Please note that all values here are machine-learned estimates of the indicated method's results, not actual calculations or measurements. Some random noise has been added.

Estimated pair binding energy for neutral pair from neutral constituents (energy released on pairing) for a vanadium atom occupying a Ce lattice site adjacent to a Cu atom occupying a Ce lattice site in ceria (CeO₂) (Fm-3m) (ML-predicted hybrid DFT (HSE06)): 3.5 eV.
Evaluating the pair binding energy for neutral defects (positive = bound) for the V_{Si}–La_{Si} center in 3C-carborundum (F-43m, no. 216) with ML-predicted hybrid DFT (HSE06) gives 3.8 eV.
The value we adopt for the ML-predicted hybrid DFT (HSE06) Eb (neutral pair from neutral constituents, positive if bound) of Te on O's site next to interstitial Pd in α-Al2O3 (R-3c) is 1.0 eV.
The ML-predicted hybrid DFT (HSE06) prediction for the E_b (isolated defects minus complex) for neutral pair from neutral constituents of a complex of Mo-site Zn and a Nb interstitial in 2H-MoS2 is 2.08 eV.
Applied to the Cr_N–Cr_N pair in sinoite (disilicon dinitride oxide), ML-predicted hybrid DFT (HSE06) gives the association energy (positive means attraction) for neutral defects as 1.7 eV.
The binding energy (positive if they attract) (between neutral defects) that ML-predicted hybrid DFT (HSE06) assigns to the H-Sr pair (H_N–Sr_B) in h-boron nitride (P6₃/mmc, No. 194) is 4.9 eV.
